A fitted model's guesses for possibly hypothetical materials:

triclinic AuIr<sub>7</sub>N<sub>16</sub> (#1), neutral vacant N site, nitrogen chemical potential at its upper limit
functional: ML-r²SCAN
formation energy: 0.00 eV